Machine-learning estimates, not calculations

* orthorhombic Si2N2O, Zn substituting for Si next to a Fe_i interstitial: estimated HSE06 (remark: shallow levels aren't counted) charge transition level (0/-1) below the conduction band minimum 4.53 eV
* wurtzite GaN, W on Ga's site next to interstitial H: estimated HSE06 (remark: shallow levels aren't counted) +1/0 thermodynamic level below the CBM 0.55 eV
* zinc-blende GaSb, O on the Sb sublattice as a nearest neighbour of substitutional Si on the Ga site: surrogate HSE06 (remark: shallow levels aren't counted) +2/0 thermodynamic level below the CBM 0.64 eV
* hexagonal La2O3, nearest-neighbour pair of a single Mo atom replacing La and an extra Ni atom between lattice sites: ML-estimated HSE06 (remark: shallow levels aren't counted) E_C − ε(+1/0) 1.51 eV
* tetragonal SrTiO3, nearest-neighbor pair of a Co atom at an interstitial site and Be in place of one Sr atom: ML-HSE06 (remark: shallow levels aren't counted) ε(0/-1) measured down from the conduction band edge 0.13 eV
* θ-Al2O3, Ba on Al's site next to Mo on Al's site: ML-estimated HSE06 (remark: shallow levels aren't counted) charge transition level (-1/-2) below the conduction band minimum 0.39 eV
* polar orthorhombic HfO2, Mg substituting for Hf next to an extra F atom between lattice sites: surrogate HSE06 (remark: shallow levels aren't counted) depth of the -1/-3 level below the CBM 4.21 eV
* β-Ga2O3, Cu at a site normally held by Ga immediately neighbouring a single Sn atom replacing Ga: ML-predicted HSE06 (remark: shallow levels aren't counted) transition level below conduction band (0/-1) 1.74 eV
* rock-salt MgO, 1NN complex of a single Cu interstitial with Ti on the Mg sublattice: ML-HSE06 (remark: shallow levels aren't counted) +2/+1 level below the conduction band minimum 2.33 eV
* β-Si3N4 in P63/m, Se substituting for N as a nearest neighbour of Ta occupying one Si site: estimated HSE06 (remark: shallow levels aren't counted) energy of the 0/-1 transition below the conduction band bottom 1.06 eV
* cubic CaF2, vacant Ca site as a nearest neighbour of substitutional Zr on the Ca site: ML-predicted HSE06 (remark: shallow levels aren't counted) ε(+1/0) measured down from the conduction band edge 8.25 eV
* cubic ZnTe, first-neighbour pair formed by substitutional W on the Zn site and substitutional Cl on the Te site: surrogate HSE06 (remark: shallow levels aren't counted) +1/0 level below the conduction band minimum 0.7 eV